Estimates for ideal, clean interfaces

estimated r2SCAN+rVV10 run on P63/mmc Ti3SiC2(0001) on Fm-3m Na2S(110) (remark: this method failed a lab check: work of separation) finished: work of separation = 1.5 J/m²
estimated r2SCAN+rVV10 run on MoB2(10-14)/BiTi8O7(010) finished: work of separation = 2.77 J/m²
estimated r2SCAN+rVV10 run on Au(001)/rutile-type GeO2(101) interface (remark: this method failed a lab check: a work of adhesion's change between two substrates) finished: work of separation = 0.89 J/m²
estimated r2SCAN+rVV10 run on LaMg2(100)/LaGa2(10-12) finished: work of separation = 2.07 J/m²
estimated r2SCAN+rVV10 run on GaSb(110)/Ca2PI(10-14) finished: work of separation = 0.52 J/m²
estimated r2SCAN+rVV10 run on Zr(0001)/Pt3Ge(101) finished: work of separation = 4.92 J/m²
estimated r2SCAN+rVV10 run on Ibam V6Si5(010) on P63/mmc Ti3Al(10-10) finished: work of separation = 4.47 J/m²
estimated r2SCAN+rVV10 run on Cu(111)/Mo5Ge3(100) finished: work of separation = 2.4 J/m²
estimated r2SCAN+rVV10 run on Nb2GaC(0001)/AgBr(100) (remark: this method failed a lab check: work of separation) finished: work of separation = 2.24 J/m²
estimated r2SCAN+rVV10 run on ScPd3(100)/Ba2OTe(001) (remark: this method failed a lab check: work of separation) finished: work of separation = 1.08 J/m²
estimated r2SCAN+rVV10 run on CoAl(110)/CaTiO3(100) interface (remark: this method failed a lab check: a work of adhesion's change between two substrates) finished: work of separation = 1.07 J/m²
estimated r2SCAN+rVV10 run on Lu(0001)/YIr2(110) finished: work of separation = 4.37 J/m²